Wherever a method is named below, the value is a machine-learned estimate of what it would give, not a calculation or measurement. Some random noise has been added.

The estimated r2SCAN+rVV10 work of separation (relaxed separated slabs minus the joined interface, per unit area, with the impurity on its preferred side) for a film of Cu(111) on SnO₂(101) with 1.4e15 atoms/cm² of H at the interface (remark: this method failed a lab check: a work of adhesion's change between two substrates) is 1.33 J/m^2.
The value we adopt for the estimated r2SCAN+rVV10 relaxed work of separation of the Ni(001)/MgTiO₃(101̄4) boundary decorated with N at a dose of 1.2e15 cm^-2 (remark: this method failed a lab check: a work of adhesion's change between two substrates) is about 0.6 J/m^2.
[estimated HSE06 hybrid DFT] The binding energy E_b (positive = bound) for neutral defects for a strontium–hydrogen defect pair (Sr_{Al}–H_{i}) in B3 aluminum arsenide is 2.80 eV.
Entry for an interstitial Zr atom trapped by a dopant-vacancy complex of composition N4V in diamond-cubic Ge (Fd-3m): estimated HSE06 hybrid DFT incremental binding energy (separate cluster and interstitial minus the combined complex, all neutral) = 3.16 eV.
For reference, the estimated r2SCAN meta-GGA interface segregation energy for an extra O atom between lattice sites at the interface between Mg₂La and Si(111) (remark: an idealized interface) is -1.8 eV.
The estimated HSE06 hybrid DFT prediction for the binding energy for neutral defects (positive means attraction) of a pair made of a platinum interstitial and a tungsten interstitial in gallium(III) nitride is 2.4 eV.
Q: What is the estimated r2SCAN meta-GGA segregation energy (negative when the best interface site is more stable than a site inside the semiconductor) for vanadium at an interstitial site at the TaN/Si(111) interface (remark: an idealized interface)? A: -1.9 eV.
The predicted relaxed separation energy per unit area for Ga(010) bonded to ThO₂(110) with 2/3 ML of O in between (remark: this method failed a lab check: a work of adhesion's change between two substrates), using estimated r2SCAN+rVV10, is about 1.32 J/m^2.
Q: What is the estimated r2SCAN+rVV10 work of separation for Cd(0001) deposited over a sheet density of 1.3e15 F atoms per cm² on BaWO₄(001) (remark: this method failed a lab check: a work of adhesion's change between two substrates)? A: about 1.0 J/m^2.
Our estimated HSE06 hybrid DFT estimate of the pair binding energy for neutral defects (isolated defects minus complex) for a La–Ru defect pair (La(Ge)–Ru(Ge)) in zinc-blende Si0.5Ge0.5 (ordered alloy phase) is 1.1 eV.
With estimated HSE06 hybrid DFT, the pair binding energy (neutral defects, energy released on pairing) for the B-S pair ($\mathrm{B_{i}}$–$\mathrm{S_{i}}$) in A-La$_{2}$O$_{3}$ is 6.1 eV.
Within estimated HSE06 hybrid DFT, the binding energy Eb (neutral defects, isolated defects minus complex) for the (Ruᵢ–Sb_Ce) defect complex in ceria (CeO₂) comes to about 2.17 eV.
The short answer is that the estimated r2SCAN meta-GGA relaxed adhesion energy (work per area to split the interface, minimized over which surface keeps the impurity) for the Ag(111)/IrO₂(110) interface with 3.6e14 C atoms per square centimetre (remark: not checked against measurements) is 0.1 J/m^2.
Note that the estimated HSE06 hybrid DFT binding energy of the complex (positive = bound) for neutral pair from neutral constituents for a Fe–Ca defect pair (Fe_Ge–Ca_Ge) in zinc-blende SiGe (chemically ordered alloy) is about 1.12 eV.
Within the estimated HSE06 hybrid DFT approximation, the binding energy of the complex (neutral pair from neutral constituents, > 0 is attractive) for silver at the silicon position adjacent to scandium at the germanium position in zincblende SiGe (ordered mixed crystal) takes the value 1.56 eV.
